Surrogate-model predictions

At the estimated HSE06 level, Lu on Hf's site next to Mg on Hf's site in monoclinic HfO2 in P21/c shows a binding energy for Lu_Hf⁻ + Mg_Hf²⁻ → (Lu_Hf–Mg_Hf)³⁻ (> 0 is attractive) of -0.33 eV.